Estimated by a model fitted to DFT

When Pm-3m nickel monoaluminide (111)/Fm-3m strontium fluoride (111) is calculated with estimated r2SCAN+rVV10 (remark: this method failed a lab check: work of separation), the W_sep is 1.28 J/m^2.

When Fm-3m yttrium dihydride (111)/P63/mmc molybdenum diselenide (0001) is calculated with estimated r2SCAN+rVV10 (remark: this method failed a lab check: work of separation), the W_sep is 0.72 J/m^2.

We ran estimated r2SCAN+rVV10 on P-6m2 tantalum nitride (10-10)/P4/nmm zirconium monosulfide (001) and found that its W_sep is 1.45 J/m^2.

When Fm-3m calcium oxide (100)/Pnma barium bromide (100) is calculated with estimated r2SCAN+rVV10, the W_sep is 0.29 J/m^2.

When CoAl(110) on Ti-ended Ti2SnC(0001) (211 MAX structure) is calculated with estimated r2SCAN+rVV10 (remark: this method has passed no lab check, and failed one on pairs that react), the W_sep is 4.66 J/m^2.

When R-3c LaCuO3 (01-12)/P4/nmm thorium oxysulfide (001) is calculated with estimated r2SCAN+rVV10 (remark: this method failed a lab check: work of separation), the W_sep is 1.75 J/m^2.

We ran estimated r2SCAN+rVV10 on Fm-3m ytterbium (100)/P21/m zirconium trisulfide (001) (remark: this method failed a lab check: work of separation) and found that its W_sep is 1.88 J/m^2.

When Fm-3m ThGe (100)/R-3m RbSmO2 (0001) is calculated with estimated r2SCAN+rVV10 (remark: this method failed a lab check: work of separation), the W_sep is 0.3 J/m^2.

When R3m NiS(11-20) on I4/mmm OsAl2(001) is calculated with estimated r2SCAN+rVV10 (remark: this method failed a lab check: work of separation), the W_sep is 2.43 J/m^2.

When P43212 zinc diphosphide (001)/Pm-3m Sr3BiN (110) is calculated with estimated r2SCAN+rVV10, the W_sep is 0.82 J/m^2.

We ran estimated r2SCAN+rVV10 on a film of tungsten (110) on sodium oxide (110) (remark: this method failed a lab check: a work of adhesion's change between two substrates) and found that its W_sep is 1.55 J/m^2.

When P6/mmm LaZn5 (11-21)/I4/mmm praseodymium oxytelluride (101) is calculated with estimated r2SCAN+rVV10 (remark: this method failed a lab check: work of separation), the W_sep is 1.12 J/m^2.

We ran estimated r2SCAN+rVV10 on Fm-3m Co2MnGa (110)/Pm-3m Ti3AlC (111) and found that its W_sep is 4.33 J/m^2.

We ran estimated r2SCAN+rVV10 on Fm-3m Co2FeAl (111)/P-3m1 zirconium ditelluride (0001) and found that its W_sep is 2.13 J/m^2.

We ran estimated r2SCAN+rVV10 on Cmcm Y3Ge4 (001)/I41/a calcium molybdate (001) (remark: this method failed a lab check: work of separation) and found that its W_sep is 1.15 J/m^2.

When Fm-3m Cs2SnCl6(110) on Pn-3m Cu2O(110) is calculated with estimated r2SCAN+rVV10, the W_sep is 0.38 J/m^2.